Output of a DFT surrogate for possibly hypothetical materials (not calculations):

Q: What does ML-r2SCAN give for ScRh3 on Si(111), with segregated P?
A: The interface energy is -1.60 J/m².

Task: estimate the ML-r2SCAN result for an YAs/Ga2AsP(110) Schottky contact.
Answer: interface energy 0.77 J/m²

Q: What does ML-r2SCAN give for Fe3Si on β-Ga2O3(-201)?
A: The interface energy is 1.74 J/m².

Task: estimate the ML-r2SCAN result for a FeGe/InGaP2(001) Schottky contact.
Answer: interface energy 1.33 J/m²